Surrogate-model predictions

With ML-predicted HSE06, we obtain for vacancy-assisted diffusion of substitutional Sr on Zr sites in tetragonal ZrO$_2$ in P4$_2$/nmc, no. 137 (q=-6) a migration barrier of 3.03 eV. With surrogate r2SCAN, we obtain for Ga$_\text{i}$ migration in bulk 2H-WS$_2$ in P6$_3$/mmc, no. 194 (q=+1) a migration barrier of 1.31 eV. With ML-estimated r2SCAN, we obtain for vacancy-assisted diffusion of substitutional Re on C sites in 4H-SiC in P6$_3$mc, no. 186 (q=0) a migration barrier of 4.34 eV. Calculations on Sb$_\text{i}$ migration in zinc blende BAs in F$\bar{4}$3m, no. 216 (q=+3) with surrogate r2SCAN yield a migration barrier of 2.5 eV. With ML-estimated r2SCAN, we obtain for Ge$_\text{i}$ migration in bixbyite In$_2$O$_3$ in Ia$\bar{3}$, no. 206 (q=+2) a migration barrier of 1.39 eV. Calculations on La$_\text{i}$ migration in zinc blende ZnTe in F$\bar{4}$3m, no. 216 (q=+3) with estimated HSE06 yield a migration barrier of 1.31 eV. Calculations on Co$_\text{i}$ migration in rhombohedral LaAlO$_3$ in R$\bar{3}$c, no. 167 (q=+1) with ML-estimated HSE06 yield a migration barrier of 1.9 eV. Calculations on Co$_\text{i}$ migration in ordered crystalline InGaZnO$_4$ in P2/m, no. 10 (q=+3) with ML-estimated r2SCAN yield a migration barrier of 1.44 eV. Calculations on vacancy-assisted diffusion of substitutional F on Te sites in zinc blende CdTe in F$\bar{4}$3m, no. 216 (q=+1) with estimated r2SCAN yield a migration barrier of 1.64 eV. Calculations on Co$_\text{i}$ migration in zinc blende GaSb in F$\bar{4}$3m, no. 216 (q=+3) with ML-predicted r2SCAN yield a migration barrier of 0.84 eV. Calculations on Ga migration by the interstitial mechanism in ZnSe in F-43m (zinc-blende, charge +1) with ML-predicted HSE06 yield a migration barrier of 0.97 eV. Calculations on vacancy-assisted diffusion of substitutional B on Ca sites in fluorite-type CaF$_2$ in Fm$\bar{3}$m, no. 225 (q=-1) with ML-r2SCAN yield a migration barrier of 1.46 eV.